| Compound | Method | Remark | Static relative permittivity ε$_{r}$ |
|---|---|---|---|
| a-Ga$_{23}$S$_{29}$Se$_{41}$Si$_{7}$ | ML-DFT-r2SCAN | a learned potential made the glass | 9.1 |
| a-Si$_{0.55}$C$_{0.45}$ (2.608 g/cm3) | ML-DFT-r2SCAN | a learned potential made the glass | 13.6 |
| amorphous Ca52Te22Se26 | ML-DFT-r2SCAN | a learned potential made the glass | 14.8 |
| amorphous Ge59Si23B18 oxide | ML-DFT-r2SCAN | a learned potential made the glass | 4.82 |
| a-Y$_{2}$O$_{3}$-ZrO$_{2}$-Al$_{2}$O$_{3}$-HfO$_{2}$ (39.4 mol% Y$_{2}$O$_{3}$, 11.7 mol% HfO$_{2}$ and 6.6 mol% Al$_{2}$O$_{3}$, balance ZrO$_{2}$) | ML-DFT-r2SCAN | a learned potential made the glass | 19.6 |
| a-Ga$_{6}$S$_{34}$Se$_{26}$Si$_{34}$ | ML-DFT-r2SCAN | a learned potential made the glass | 6.55 |
| amorphous Zr43Si26Lu17Ta14 oxide | ML-DFT-r2SCAN | a learned potential made the glass | 14.6 |
| a-Hf$_{0.5}$Y$_{0.5}$O$_{x}$N$_{y}$ (N/(N+O) = 0.33) | ML-DFT-r2SCAN | a learned potential made the glass | 21.4 |